compound & space group & functional & resistivity times mean free path [×10⁻¹⁶ Ω m²] \\
\hline
In3 Ta13 & Amm2 & ML-r2SCAN & 15 \\
Mn1 Si2 & P2/m & ML-r2SCAN & 77 \\
Co4 Ga1 Ge3 Sr2 & P$\bar{4}$m2 & ML-r2SCAN & 25 \\
Al4 Cu1 Ir2 Mo1 Zr6 & Pnnm & ML-r2SCAN & 28 \\